Machine-learning estimates, not calculations

wurtzite GaN in P63mc, extra Ga atom between lattice sites directly beside the Li_i defect / estimated HSE06 / binding energy (positive if they attract) (between neutral defects): 0.39 eV
silicon, Ge on the Si sublattice adjacent to the Si vacancy / ML-predicted HSE06 / pair binding energy (Ge_Si(0) + v_Si(-1) → Ge_Si–v_Si(-1)): 0.44 eV
4H-SiC, substitutional Se on the C sublattice next to a missing C atom / estimated HSE06 / binding energy of the pair in charge state +3: 0.04 eV
bixbyite Sc2O3, Si on Sc's site next to interstitial Cl / ML-HSE06 / association energy for Si_Sc(+1) + Cl_i(-1) → Si_Sc–Cl_i(0): 1.36 eV
InGaZnO4 in P2/m, Te_O substitutional defect as a nearest neighbour of Ca at a site normally held by In, an ordered alloy / estimated HSE06 / binding energy, neutral complex from neutral partners: 1.37 eV
diamond, Ca_C-Cu_i pair / ML-HSE06 / binding energy (positive if they attract) (Ca_C(-1) + Cu_i(+1) → Ca_C–Cu_i(0)): 3.43 eV
diamond-cubic Ge in Fd-3m, complex of Pt at a site normally held by Ge and Zn occupying one Ge site at nearest-neighbour separation / estimated HSE06 / stabilization energy of the pair in Pt_Ge(+1) + Zn_Ge(-2) → Pt_Ge–Zn_Ge(-1): 0.89 eV
rock-salt MgO, nearest-neighbor pair of Sc on the Mg site and Ga replacing a Mg atom / surrogate HSE06 / complex binding energy for total charge +2: -0.41 eV
h-BN in P63/mmc, silver atom occupying a boron site next to nitrogen substituting for boron / ML-estimated HSE06 / complex binding energy, Ag_B(-1) + N_B(0) → Ag_B–N_B(-1): 2.35 eV
wurtzite AlN, nearest-neighbor pair of substitutional Te on the N sublattice and a Ca atom occupying an Al site / estimated HSE06 / binding energy (attraction positive) for Ca_Al(-1) + Te_N(+1) → Ca_Al–Te_N(0): 0.77 eV
baddeleyite-type HfO2, Sc on Hf's site next to Si on O's site / ML-predicted HSE06 / binding energy (positive if they attract) (Sc_Hf(-1) + Si_O(+4) → Sc_Hf–Si_O(+3)): 1.67 eV
c-In2O3, Se on the O sublattice directly beside a single C atom replacing In / ML-estimated HSE06 / stabilization energy of the pair in C_In(+1) + Se_O(+4) → C_In–Se_O(+5): 1.48 eV